According to ML-r²SCAN, HoInReAu3 (0001) (R3m, No. 160) has a surface energy of 1.1 J m⁻².
At the ML-r²SCAN level, the (001) surface of Cu6TiO8 (Cmcm) shows a surface energy of 0.8 J m⁻².
According to ML-GGA-PBEsol, Sc3Ta14Ti7Ge2N14 (103) (Immm, No. 71) has a surface energy of 2.4 J m⁻².
At the ML-r2SCAN+rVV10 level, Cu3TaS4 (211) (P-43m, No. 215) shows a surface energy of 0.8 J m⁻².
According to ML-r²SCAN, the (101) surface of NaCo2Se2 (I4/mmm) has a surface energy of 0.5 J m⁻².
According to ML-r2SCAN+rVV10, ScZr4N4 (010) (C2/m, No. 12) has a surface energy of 1.8 J m⁻².
At the ML-r²SCAN level, TlSrO2Br (010) (P21/m, No. 11) shows a surface energy of 0.4 J m⁻².
At the ML-r²SCAN level, the (10-1) surface of Ca11ThC24 (Pm) shows a surface energy of 0.7 J m⁻².
At the ML-r²SCAN level, the (012) surface of C10H10O4 (P-1) shows a surface energy of 0.1 J m⁻².
At the ML-r²SCAN level, Pr6Dy4MgSi4B46Mo3 (211) (Fm-3m, No. 225) shows a surface energy of 2.2 J m⁻².
At the ML-r2SCAN+rVV10 level, Li2SrSnI2Cl4 (-112) (P1, No. 1) shows a surface energy of 0.3 J m⁻².
According to ML-r²SCAN, Fe3Ta2S8 (100) (Pbam, No. 55) has a surface energy of 0.1 J m⁻².
At the ML-r²SCAN level, the (131) surface of GaSbO4 (Cmmm) shows a surface energy of 1.4 J m⁻².
According to ML-r2SCAN+rVV10, Cs7KMg2Cu2Ge4 (012) (P-1, No. 2) has a surface energy of 0.3 J m⁻².
At the ML-r2SCAN+rVV10 level, Cd4TlBiAs4 (001) (P2/m, No. 10) shows a surface energy of 0.4 J m⁻².
At the ML-r²SCAN level, the (10-10) surface of GeSn11C12 (P31m) shows a surface energy of 1.6 J m⁻².
According to ML-r²SCAN, Be3CoSe4 (001) (I-42m, No. 121) has a surface energy of 0.8 J m⁻².
According to ML-r²SCAN, Al2CO5 (101) (P-1, No. 2) has a surface energy of 0.9 J m⁻².
According to ML-r²SCAN, the (100) surface of Si4As4P3Se (Pna21) has a surface energy of 0.1 J m⁻².
According to ML-r2SCAN+rVV10, K3Y2HfS6 (110) (C2/m, No. 12) has a surface energy of 0.7 J m⁻².
According to ML-r²SCAN, the (011) surface of Bi3AsTe6 (Pm) has a surface energy of 0.2 J m⁻².
At the ML-GGA-PBEsol level, MgZnSn (10-10) (P63mc, No. 186) shows a surface energy of 0.7 J m⁻².
At the ML-r²SCAN level, the (20-1) surface of Nd3Fe8Au3 (C2/m) shows a surface energy of 1.4 J m⁻².
According to ML-r2SCAN+rVV10, the (10-2) surface of Tb3Sb4P2IrAu3 (P1) has a surface energy of 1.0 J m⁻².